Estimated by a model fitted to DFT

Crystal & Case & Theory & Remark & Charge-state transition level (+1/-1) referenced to the VBM [eV] \\
\hline
monoclinic HfO2 & complex of H in an interstitial position and substitutional Se on the O site & ML-estimated HSE06 & shallow levels aren't counted & 4.04 \\